Estimates, from a fitted model

# ML-estimated volume per atom [Å³]; ML-estimated formation enthalpy per atom [eV/atom]; ML-estimated thermal conductivity λ [W/(cm K)]; ML-estimated Debye temperature θ_D [K]; ML-estimated melting point T_m [kelvin]
RbEr2Ag3Se5 is 25.3 -1.23 0.0064 200 1323
FeB3H6C6N6O3 is 12.07 -0.49 0.0425 350 666
Ir2As4O is 17.09 -0.57 0.068 290 1431
Fe2.1Ti0.9O4 is 11.10 -2.18 0.0331 480 1706
Sm12GeO20 is 14.97 -3.64 0.0227 400 2309
Ba2BAu3 (P4_332) is 24.5 -0.50 0.0323 150 1245
MgMo3Te3 is 23.9 -0.42 0.0213 210 1408
Ni20B6As3 is 9.98 -0.27 0.178 390 1404
ZnAg2GeS4 is 21.4 -0.49 0.0074 250 1175
Nd5Si3O13 is 13.58 -3.65 0.0260 430 2115
Sr3ScPt3F21 is 14.04 -2.74 0.0091 230 883
Eu6.96Yb0.04La3 is 45.2 -0.08 0.0188 120 1068
NaKIn2As2O9 (Pnma) is 14.16 -1.88 0.0261 380 1473
CsDyMgTe3 is 36.9 -1.41 0.0079 150 1432
CsGaI4 is 45.8 -1.05 0.00454 100 673
SrSnF6 is 17.21 -3.28 0.0265 240 1144